Surrogate-model predictions for possibly hypothetical materials

When Pd6Cu5Sb in I4/mmm is calculated with ML-r2SCAN, the ρ(300 K) is 5.4 uOhm cm. When orthorhombic Al$_{2}$Ge$_{2}$Hf$_{3}$ in Immm is calculated with ML-r2SCAN, the ρ(300 K) is 28.9 uOhm cm. When cubic Fe$_{2}$NNb$_{4}$ in Fd$\bar{3}$m is calculated with ML-PBEsol, the ρ(300 K) is 148 uOhm cm. When tetragonal Ba$_{13}$Ca$_{13}$Sc$_{2}$Sr$_{2}$ in P4/nmm is calculated with ML-PBEsol, the ρ(300 K) is 87 uOhm cm.